Machine-learning estimates, not calculations

P63/mmc Sr(10-11) on Im-3m V(100) by estimated r2SCAN+rVV10 -> work of separation 1.4 J/m²
Nb₅Si₃(110) deposited on V₂C(110) by estimated r2SCAN+rVV10 -> work of separation 4.77 J/m²
FeAs₂(010) deposited on hexagonal GaN(112̄0) by estimated r2SCAN+rVV10 -> work of separation 1.28 J/m²
P63/mmc Er(10-10) on P-3m1 Rb2PtC2(10-10) by estimated r2SCAN+rVV10 (remark: this method failed a lab check: work of separation) -> work of separation 0.74 J/m²
TaNi₂(001) deposited on BaSnO₃(100) by estimated r2SCAN+rVV10 (remark: this method failed a lab check: work of separation) -> work of separation 2.17 J/m²
BeO(112̄0) deposited on Ga₃PO₇(112̄0) by estimated r2SCAN+rVV10 -> work of separation 1.65 J/m²
PrMg(100) deposited on AgBr(100) by estimated r2SCAN+rVV10 (remark: this method failed a lab check: work of separation) -> work of separation 1.96 J/m²
body-centered cubic W(100) deposited on MnBi(101̄0) by estimated r2SCAN+rVV10 -> work of separation 2.94 J/m²
ScS(100) deposited on GeSe(100) by estimated r2SCAN+rVV10 (remark: this method failed a lab check: work of separation) -> work of separation 0.67 J/m²
HfRu(110) deposited on K₂SnCl₆(110) by estimated r2SCAN+rVV10 (remark: this method failed a lab check: work of separation) -> work of separation 1.73 J/m²
ZrGe₂(001) deposited on YB₂(112̄0) by estimated r2SCAN+rVV10 -> work of separation 2.21 J/m²
P-31c Ti3O(0001) on P6/mmm MgB2(10-10) by estimated r2SCAN+rVV10 -> work of separation 5.97 J/m²
Pnma TiSi(210) on I4/mcm V5Si3(101) by estimated r2SCAN+rVV10 -> work of separation 3.5 J/m²
InF₃(0001) deposited on CaSb₂O₆(112̄0) by estimated r2SCAN+rVV10 -> work of separation 1.2 J/m²
P-62m TaN(10-11) on Pbam Ru5Si3(010) by estimated r2SCAN+rVV10 -> work of separation 3.31 J/m²
Pb(001)/HfO₂(001) (baddeleyite structure) interface by estimated r2SCAN+rVV10 (remark: this method failed a lab check: a work of adhesion's change between two substrates) -> work of separation 0.53 J/m²